Predictions of a model fitted to DFT.

compound  symmetry  functional  bulk modulus (K) [GPa]
LaPdSn2  Cmcm  ML-r2SCAN meta-GGA  80
Mn3Ni2  P6_3/mmc  ML-r2SCAN meta-GGA  125
Sc9MnAl3Fe3Co2Au6  P1  ML-r2SCAN meta-GGA  102
Cu2Si3O7  P2_1/m  ML-r2SCAN+U  29
Mg3Nb2O2(VO4)4  P-1  ML-r2SCAN meta-GGA  102
Li4CaLa7Tl4N4  P-1  ML-r2SCAN meta-GGA  51
Hf3BSb  Cmcm  ML-r2SCAN meta-GGA  139
IrRh7  Fm-3m  ML-r2SCAN meta-GGA  298